{"formula": "Nd₂SrSi₆", "sg": "P6/mmm, No. 191", "xc": "ML-r2SCAN", "elastic constant (C44) [GPa]": 34.0}
{"formula": "Ba4Al4B2MoO16", "sg": "I-43m", "xc": "ML-r2SCAN", "elastic constant (C44) [GPa]": 34.6}
{"formula": "Ir₅Pt", "sg": "Amm2, No. 38", "xc": "ML-r2SCAN", "elastic constant (C44) [GPa]": 133.7}
{"formula": "Eu₄Se₃S", "sg": "Pca2₁, No. 29", "xc": "ML-r²SCAN+rVV10", "elastic constant (C44) [GPa]": 28.1}
{"formula": "La2OsRh4B4", "sg": "Fmmm", "xc": "ML-r2SCAN", "elastic constant (C44) [GPa]": 90.5}
{"formula": "Al₆Ga₂Pt", "sg": "Immm, No. 71", "xc": "ML-r2SCAN", "elastic constant (C44) [GPa]": 58.9}
{"formula": "Nb₂Ta₃Rh", "sg": "Fmm2, No. 42", "xc": "ML-r2SCAN", "elastic constant (C44) [GPa]": 69.4}
{"formula": "Y2MnSn4", "sg": "Amm2", "xc": "ML-r2SCAN", "elastic constant (C44) [GPa]": 30.8}
{"formula": "Mn₆Y₄Te₁₉", "sg": "I23, No. 197", "xc": "ML-r²SCAN+U", "elastic constant (C44) [GPa]": 12.4}
{"formula": "Ti₄SiGe₂As", "sg": "P-6m2, No. 187", "xc": "ML-r2SCAN", "elastic constant (C44) [GPa]": 112.0}
{"formula": "YSc2Zn9", "sg": "R-3m", "xc": "ML-r2SCAN", "elastic constant (C44) [GPa]": 53.1}
{"formula": "InCrHfC", "sg": "P6₃mc, No. 186", "xc": "ML-r2SCAN", "elastic constant (C44) [GPa]": 93.0}
{"formula": "Ba(OH)Cl", "sg": "C2/m", "xc": "ML-r2SCAN", "elastic constant (C44) [GPa]": 12.0}
{"formula": "GaAl₂RhSr", "sg": "P4/mmm, No. 123", "xc": "ML-r2SCAN", "elastic constant (C44) [GPa]": 30.2}
{"formula": "NaCuHgGeS4", "sg": "P2/c", "xc": "ML-r2SCAN", "elastic constant (C44) [GPa]": 13.9}
{"formula": "ScMg2", "sg": "I4/mmm", "xc": "ML-r2SCAN", "elastic constant (C44) [GPa]": 56.2}
{"formula": "C2H6CaO6", "sg": "P21/c", "xc": "ML-r²SCAN+U+rVV10", "elastic constant (C44) [GPa]": 15.2}
{"formula": "RuAg₂", "sg": "P-3m1, No. 164", "xc": "ML-r2SCAN", "elastic constant (C44) [GPa]": 33.5}
{"formula": "Co₅Rh", "sg": "P2/m, No. 10", "xc": "ML-r2SCAN", "elastic constant (C44) [GPa]": 123.3}
{"formula": "CdScSr₅Sb₃As₂", "sg": "Cmmm, No. 65", "xc": "ML-r²SCAN+rVV10", "elastic constant (C44) [GPa]": 20.6}
{"formula": "Sn₃NiCa₄", "sg": "I4/mcm, No. 140", "xc": "ML-r2SCAN", "elastic constant (C44) [GPa]": 21.7}
{"formula": "Pt₉Sn₃Cu₃Pa₂", "sg": "Cm, No. 8", "xc": "ML-r2SCAN", "elastic constant (C44) [GPa]": 52.5}
{"formula": "MnGaLaC₂", "sg": "I-4m2, No. 119", "xc": "ML-r2SCAN", "elastic constant (C44) [GPa]": 64.8}
{"formula": "BeCs₃Br₅", "sg": "I4/mcm, No. 140", "xc": "ML-r²SCAN+rVV10", "elastic constant (C44) [GPa]": 8.0}
{"formula": "AsTe₂", "sg": "Immm, No. 71", "xc": "ML-r²SCAN+rVV10", "elastic constant (C44) [GPa]": 8.0}
{"formula": "Al₂Sr₃As₄", "sg": "C2/c, No. 15", "xc": "ML-r2SCAN", "elastic constant (C44) [GPa]": 30.3}
{"formula": "SnEuP", "sg": "P4/nmm, No. 129", "xc": "ML-r²SCAN+rVV10", "elastic constant (C44) [GPa]": 19.7}
{"formula": "CaSe₈P₂", "sg": "C2/m, No. 12", "xc": "ML-r2SCAN", "elastic constant (C44) [GPa]": 6.8}
{"formula": "Mg₂Au", "sg": "Fm-3m, No. 225", "xc": "ML-r2SCAN", "elastic constant (C44) [GPa]": 29.4}
{"formula": "Au₂Y₂I₅F₅", "sg": "P4/n, No. 85", "xc": "ML-r2SCAN", "elastic constant (C44) [GPa]": 12.3}
{"formula": "Pd₂Co₄Be₁₂Th", "sg": "Amm2, No. 38", "xc": "ML-r2SCAN", "elastic constant (C44) [GPa]": 92.0}
{"formula": "Y₅La₂", "sg": "P1, No. 1", "xc": "ML-r2SCAN", "elastic constant (C44) [GPa]": 18.7}